Estimated by a model fitted to DFT

Crystal; Theory; Remark; Work of separation [J/m²]
R3̄m GeSb₂Te₄(0001)/Fm3̄m SrO(100) interface; estimated r2SCAN+rVV10; -; 0.36
BaSO₄(100)–CuAu(101) interface; estimated r2SCAN+rVV10; this method failed a lab check: a work of adhesion's change between two substrates; 0.49
I4/mcm Mo₅Si₃(110)/P6₃/mmc TiSe(101̄0) interface; estimated r2SCAN+rVV10; -; 2.58
Fm3̄m Fe₃Si(111)/Fm3̄m K₂PtCl₆(111) interface; estimated r2SCAN+rVV10; this method failed a lab check: work of separation; 1.44
P4/mbm Hf₃Ge₂(111)/C2/m As₂Te₃(001) interface; estimated r2SCAN+rVV10; this method failed a lab check: work of separation; 2.53
Fm3̄m Ag(111)/P3̄m1 AgScSe₂(101̄0) interface; estimated r2SCAN+rVV10; this method failed a lab check: work of separation; 1.11
Fm-3m ScN(100) on I4/mmm K2MgH4(001); estimated r2SCAN+rVV10; -; 0.36
Pm3̄n Nb₃Au(110)/P6₃/mmc Re(0001) interface; estimated r2SCAN+rVV10; -; 5.12